ML estimates for materials that may not exist (not simulated directly):

ML-r²SCAN gives the (0001) surface of Sr3AlRu2O9 (P63/mmc) (from the bulk band edges) a valence band maximum below the vacuum level of 4.21 eV.
ML-HSE06 predicts that a CsCuHfS3(010) slab (Cmcm) (from the bulk band edges) has a valence band maximum below the vacuum level of 2.07 eV.
ML-r²SCAN+U gives a Sr2CdIr6O12(01-11) slab (P-3) (from the bulk band edges) a valence band maximum below the vacuum level of 4.67 eV.
ML-HSE06 gives the (10-11) surface of NiMg(TeO4)2 (P-3m1) (from the bulk band edges) a valence band maximum below the vacuum level of 9.00 eV.
ML-r²SCAN+rVV10 gives a CsRbGe2Se5(101) slab (P42/nnm) (from the bulk band edges) a valence band maximum below the vacuum level of 4.96 eV.
ML-r²SCAN predicts that a BaY2FeS5(103) slab (I4/mcm) (from the bulk band edges) has a valence band maximum below the vacuum level of 4.58 eV.
ML-r²SCAN+rVV10 predicts that a Sr2HfSe4(210) slab (P-43m) (from the bulk band edges) has a valence band maximum below the vacuum level of 5.16 eV.
ML-HSE06 gives a Ca4PdO6(01-12) slab (R-3c) (from the bulk band edges) a valence band maximum below the vacuum level of 3.62 eV.
ML-HSE06 predicts that a BaAl2Ti2Se8(10-10) slab (P-3) (from the bulk band edges) has a valence band maximum below the vacuum level of 6.50 eV.
ML-r²SCAN gives the (1-22) surface of Rb7NaCd8Si8O28 (P-1) (from the bulk band edges) a valence band maximum below the vacuum level of 5.50 eV.
ML-r²SCAN gives the (120) surface of RbZnGaSb2O8 (P42/m) (from the bulk band edges) a valence band maximum below the vacuum level of 6.92 eV.
ML-HSE06 predicts that a LiCd2AlS4(010) slab (Pmn21) (from the bulk band edges) has a valence band maximum below the vacuum level of 6.99 eV.